formula, space group, method, bulk modulus K [GPa]
SrMg2WN4, P3121, ML-DFT (r2SCAN), 111
K2Mg2SrO4, P42/mmc, ML-DFT (r2SCAN), 68
Li2YInO4, I-4m2, ML-DFT (r2SCAN), 117
Y7P3Se6, P-31m, ML-DFT (r2SCAN), 53
BaPrMg2, Pm-3m, ML-DFT (r2SCAN), 24.3
Cd2FeCo6CN5, P-4m2, ML-DFT (r2SCAN), 160
Hf3BAs, Cmcm, ML-DFT (r2SCAN), 159
Sm2Co7B3, P6/mmm, ML-DFT (r2SCAN), 172
C6H5N3O4, P-1, ML-r2SCAN+rVV10, 16.8
CsCaFe4Se4, P4/mmm, ML-DFT (r2SCAN), 43.8
Li4V3Cu2Te6S3, P1, ML-DFT (r2SCAN), 28.6
Zn2ZrGa, P4/nmm, ML-DFT (r2SCAN), 106